Machine-learning estimates, not calculations

According to ML-estimated r²SCAN+rVV10, P-6m2 MoC(10-10) on P63/mmc Zr3Al3C5(0001) has a W_sep of 3.81 J m⁻².

According to ML-estimated r²SCAN+rVV10, Pnnm CrB4(100) on Pmc21 InGaN2(100) [wurtzite (11-20)] (remark: this method failed a lab check: work of separation) has a W_sep of 3.05 J m⁻².

At the ML-estimated r²SCAN+rVV10 level, P-62m TaN(10-11) on P2/c InTaO4(110) (remark: this method failed a lab check: work of separation) shows a W_sep of 2.17 J m⁻².

According to ML-estimated r²SCAN+rVV10, CaF2(110) (Fm-3m)/Ba2SnO4(001) (I4/mmm) has a W_sep of 0.53 J m⁻².